Predictions of a model fitted to DFT for possibly hypothetical materials (not calculations).

crystal & space group & method & long-wavelength refractive index \\
\hline
Mn2CuAg2GeTe6O24 & P-1 & ML-r²SCAN shifted to the HSE06 gap & 2.11 \\
Co1 La1 Nb1 O6 Sr1 & P1 & ML-r²SCAN+U shifted to the HSE06 gap & 2.15 \\
Rb2KMg2F7 & I4/mmm & ML-r²SCAN shifted to the HSE06 gap & 1.424 \\
Ge2 Mg3 O10 Sn2 Sr1 & P$\bar{1}$ & ML-r²SCAN shifted to the HSE06 gap & 1.94 \\
FeTaTcO6 & P-31c & ML-r²SCAN+U shifted to the HSE06 gap & 2.49 \\
Cs7K8RbMn8Cl32 & R-3m & ML-r²SCAN+U+rVV10 shifted to the HSE06 gap & 1.67 \\
Ba9 Ga3 In1 O24 U3 & P2$_1$2$_1$2 & ML-r²SCAN shifted to the HSE06 gap + spin-orbit coupling & 1.96 \\
RbK6NbO6 & R-3m & ML-r²SCAN shifted to the HSE06 gap & 1.74 \\
Lu1 O6 Sc3 & Ia$\bar{3}$ & ML-r²SCAN shifted to the HSE06 gap & 1.97 \\
Ag3 Cl7 Te1 & Cm & ML-r²SCAN+rVV10 shifted to the HSE06 gap & 2.15 \\
BeGeTeO6 & P-31c & ML-r²SCAN shifted to the HSE06 gap & 1.89 \\
Na2PdMoO4 & P2/m & ML-r²SCAN shifted to the HSE06 gap & 2.41 \\
Al2 Ca5 Ge3 O14 & C2/c & ML-r²SCAN shifted to the HSE06 gap & 1.81 \\
Ca2 F21 Mg4 Rb3 Zn3 & P$\bar{1}$ & ML-r²SCAN shifted to the HSE06 gap & 1.429 \\
Mn1 O4 Rb3 & C2 & ML-r²SCAN+U shifted to the HSE06 gap & 1.74 \\
Cu1 P1 Se2 & Pna2$_1$ & ML-r²SCAN shifted to the HSE06 gap & 3.24 \\
Cl1 Na5 O6 & C2/m & ML-r²SCAN shifted to the HSE06 gap & 1.61 \\
K4 Li6 S3 Se2 & P$\bar{1}$ & ML-r²SCAN+rVV10 shifted to the HSE06 gap & 1.93 \\
Ag1 H4 Na3 & Pmn2$_1$ & ML-r²SCAN shifted to the HSE06 gap & 1.86 \\
Al1 Gd1 Ge2 O7 & P2$_1$/c & ML-r²SCAN shifted to the HSE06 gap & 1.81 \\
ScAl8Ga8N17 & P4/ncc & ML-r²SCAN shifted to the HSE06 gap & 2.13 \\
B1 Bi1 O4 Sr1 & C2/m & ML-r²SCAN shifted to the HSE06 gap & 1.95 \\
Ca2 Re6 S11 & Ibam & ML-r²SCAN shifted to the HSE06 gap & 3.15 \\
Y6H14F2VN2O4 & C2/c & ML-r²SCAN+rVV10 shifted to the HSE06 gap & 1.93 \\
Li10N3I & P-6m2 & ML-r²SCAN shifted to the HSE06 gap & 2.12 \\
Au2 Hf1 Te3 & C2/m & ML-r²SCAN+rVV10 shifted to the HSE06 gap & 3.77 \\
Ce1 Na2 Pr1 S4 & P2$_1$/m & ML-r²SCAN+rVV10 shifted to the HSE06 gap & 2.11 \\
In1 Sb3 Se8 Zn2 & R$\bar{3}$m & ML-r²SCAN shifted to the HSE06 gap & 3.51 \\
C$_{10}$H$_{17}$N$_7$Se$_2$ & P$\bar{1}$ & ML-r²SCAN+rVV10 shifted to the HSE06 gap & 1.85 \\
Cs2 Ta1 Te3 & Cmcm & ML-r²SCAN+rVV10 shifted to the HSE06 gap & 2.52 \\
AgBi2GaS5 & Cmc21 & ML-r²SCAN shifted to the HSE06 gap + spin-orbit coupling & 3.05 \\
Al6 As2 Pb1 S13 & P1 & ML-r²SCAN shifted to the HSE06 gap & 2.41 \\